Surrogate-model predictions

Rh(001) on VN(110) (rock salt structure); ML-estimated r2SCAN+rVV10 (remark: this method has passed no lab check, and failed one on pairs that react); work of separation (WoS): 4.1 J/m2
La2O2Te(101)/SrSi6N8(010); ML-estimated r2SCAN+rVV10; work of interfacial separation: 0.7 J/m2
Ir(111)/Pd3S(111); ML-estimated r2SCAN+rVV10; work of interfacial separation: 3.5 J/m2
ThRh3(111)/Ac(111); ML-estimated r2SCAN+rVV10; work of interfacial separation: 3.1 J/m2
PbSb2O6(10-12)/CdP2(100); ML-estimated r2SCAN+rVV10; work of interfacial separation: 1.3 J/m2
Ta(100)/NiGe(101); ML-estimated r2SCAN+rVV10; work of interfacial separation: 4.4 J/m2
TiIr3(110)/RuS2(100); ML-estimated r2SCAN+rVV10 (remark: this method failed a lab check: work of separation); work of interfacial separation: 2.7 J/m2
P63/mmc Re(0001) on I4/mcm Zr2Si(211); ML-estimated r2SCAN+rVV10; work of interfacial separation: 4.3 J/m2